Predictions of a model fitted to DFT for possibly hypothetical materials

1. Pb8Hg16Zn7GeSe32 (I-42m): ML-HSEsol estimated Eg 0.74 eV
2. Cs6BeBi2Te (R-3m): ML-HSE06 estimated Eg 1.42 eV
3. monoclinic K2NdP2S13Sn2Zr (P21/c): ML-HSE06 (remark: 4f levels left out) estimated Eg 2.12 eV
4. orthorhombic Ba2BeO5Sr2 (Pmc21): ML-DD-r2SCANH estimated Eg 5.25 eV
5. orthorhombic Cl5CoZn (Immm): ML-HSE06 estimated Eg 1.57 eV
6. As2In3S7 (C2/m): ML-HSE06 with spin-orbit coupling estimated Eg 1.36 eV
7. rhombohedral BiNi3S2Tl (R-3m): ML-HSE06 estimated Eg 0.00 eV
8. orthorhombic C10H10SbN11 (Cmc21): ML-HSE06 estimated Eg 3.95 eV
9. triclinic Ba2O7P2 (P1): ML-HSE06 estimated Eg 6.91 eV
10. monoclinic Ac5FrS8 (C2/m): ML-HSE06 estimated Eg 3.20 eV
11. Cr2MnGaN (P4/mmm): ML-HSE06 estimated Eg 0.00 eV
12. trigonal Br3Ce2ClH2 (P3m1): ML-HSE06 estimated Eg 3.93 eV